Calculated results with some random noise added

formula  symmetry  system  theory  remark  result
monoclinic HfO2  P21/c  Ba on Hf's site next to interstitial Cu  approximate HSE06  -  (0/1+) defect level above the top of the valence band 1.08 eV
monoclinic ZrHfO4  Pc, monoclinic  H(i)-v(O) pair, an ordered alloy  approximate HSE06  -  (3-/2-) defect level above the top of the valence band 5.48 eV
4H-SiC  -  v(Si)-v(Si) pair  approximate HSE06  v_Si–v_Si(0) can rearrange into a lower defect; v_Si can rearrange into a lower defect  binding energy Eb (v(Si)× + v(Si)× → (v(Si)-v(Si))×, > 0 is attractive) 0.71 eV